All values below are estimates from a machine-learned model of what the named method would give, not calculations or measurements. Some random noise has been added.

As for Pt(001) on Hf-ended SrHfO3(010) with 10.5 atoms/nm² of C trapped beneath the film (remark: not checked against measurements), the relaxed work of separation with estimated r²SCAN comes out at about 1.1 J m-2.
According to estimated r²SCAN, the work of separation after relaxation for Y(0001) in contact with MgO(001) across an interface containing Cl at a coverage of 1.31 ML (remark: not checked against measurements) equals 0.0 J m-2.
At the estimated r²SCAN level, the work of separation for an interface holding B at 10.8 atoms per nm² between Mo(110) and CaO(110) (remark: not checked against measurements) is about 2.7 J m-2.
With estimated r²SCAN, the relaxed film-substrate work of separation for Sn(100) on rock salt-type TaN(001) with 9.4 atoms of C per square nanometre between them (remark: not checked against measurements) is 0.7 J m-2.
Note on the interface between In(101) and Ni2Si(210) containing 4.8e14 Cl atoms per square centimetre (remark: not checked against measurements): work of adhesion (energy per area to part the interface into relaxed surfaces, leaving the impurity where the energy is lower) with estimated r²SCAN is 1.3 J m-2.
For Nb2O5(111) coated with W(110), with 12.9 atoms/nm² of Zr at the boundary (remark: this method failed a lab check: a work of adhesion's change between two substrates), estimated r2SCAN+rVV10 gives the relaxed work of adhesion as 2.8 J m-2.
